Approximate values: calculated results with some random noise added.

The approximate DFT (r2SCAN) data give the Arrhenius activation energy for diffusion for diffusion of gold-site tantalum via gold vacancies in Au (gold) (#225, fcc) as 2.17 eV.
Based on approximate PBE0, the charge-state transition level (−/2−) referenced to the VBM for the (Ga(Sn)–Ga(Sn)) defect complex in rutile stannic oxide (#136) is estimated at 1.62 eV.
The approximate hybrid DFT (HSE06) number for the association energy (neutral pair from neutral constituents, energy cost of separating the pair) of the (Sn(In)–Mo(In)) defect complex in bixbyite indium(III) oxide is -0.4 eV.
Evaluating the highest solute-jump saddle-point energy Esp for Te migration by the vacancy mechanism in BAs (F-43m, zinc-blende, on As's site, paired with a vacancy of As, charge -2) (remark: In r2SCAN the search met a form with two or more host atoms on other elements' sites, 8.0 eV under the path's top; The r2SCAN search in 64 sites also met a path whose top is at only about 7.8 eV; The program warned of excitonic_instability at the lowest form or on the highest hop, so an electronic state may not be the lowest) with approximate hybrid DFT (HSE06) gives 7.4 eV.
Evaluating the unrelaxed W_sep for 1L α-In2Se3 (octahedral In down)/PtTe with approximate r2SCAN+rVV10 gives 0.49 J/m^2.
Checked the approximate r2SCAN+rVV10 with HSE06 band edges conduction band offset (film relative to the substrate) for the PtS2(0001) [P-3m1]/TlBiS2(0001) [R-3m] interface and got about -0.15 eV.
Note on an AuCu/GaAs(100) stack (remark: this method failed its lab check): EF − Ev at the interface with approximate r2SCAN with HSE06 band edges is 0.0 eV.
This section concerns the (Cu(i)–S(O)) defect complex in monoclinic hafnia (remark: a level of S_O–Cu_i may be missing), whose association energy (neutral pair from neutral constituents, energy cost of separating the pair) in approximate hybrid DFT (HSE06) is 0.9 eV.
[approximate DFT (r2SCAN)] The solute-vacancy binding energy (positive = attractive) for diffusion of tungsten-site cobalt via tungsten vacancies in W (tungsten) (#229, bcc) is about 0.14 eV.
Applied to the (Al(Si)–Al(Si)) defect complex in zinc blende silicon carbide, approximate hybrid DFT (HSE06) gives the association energy (Al(Si)[−] + Al(Si)[−] → (Al(Si)-Al(Si))[2−], energy cost of separating the pair) as about -0.63 eV.
If approximate r2SCAN (VASP, relaxed, k points: 4) is used for Al for Ge in plane 2 (site 4, with 1 Ti, 3 Ge and 1 Si as neighbours) at a contact of amorphous Ti0.33(Si,Ge)0.67 on Si0.5Ge0.5, sample 4, the resulting segregation energy relative to the bulk is about -0.79 eV.
The table lists the approximate DFT (r2SCAN) migration energy barrier along the [0 1 0] direction for interstitial zirconium diffusion in InGaZnO4 (IGZO) (#10, ordered crystalline, q = +4) (remark: In r2SCAN a form with the displaced host atom further from the guest, or the host further rearranged, lies up to 0.9 eV below the lowest compact form) as about 1.2 eV.
Note on Mn migration by the vacancy mechanism in CoSi2 (Fm-3m, fluorite-type, on Co's site, paired with a vacancy of Co) (remark: The search reached its limit of time before it had tried every likely hop, so a lower path is likelier than usual): migration energy along at least the [0 1 1] direction with approximate DFT (r2SCAN) is 2.3 eV.
Checked the approximate DFT (r2SCAN) vacancy formation energy for diffusion of copper-site chromium via copper vacancies in Cu (copper) (#225, fcc) and got about 1.2 eV.
Property: metastable charge-state transition level (+/0) under the CBM; system: N on O's site next to Nb on Zr's site in monoclinic ZrO2 (P21/c); approximate hybrid DFT (HSE06) value: 3.64 eV.
If approximate hybrid DFT (HSE06) is used for the (Mg(Ga)–Ca(Ga)) defect complex in wurtzite gallium(III) nitride, the resulting charge-state transition level (0/−) under the CBM is 2.97 eV.
For the association energy (Fermi level at the valence band maximum, energy cost of separating the pair) for the (Sn(Si)–Se(Si)) defect complex in c-silicon, the approximate hybrid DFT (HSE06) value is about 0.10 eV.
For the valence band offset (first layer relative to the second layer) for In0.5625Al0.4375P/In0.4375Ga0.5625As0.125P0.875 on GaAs(001), the approximate HSE06 + spin-orbit coupling value is about -0.37 eV.
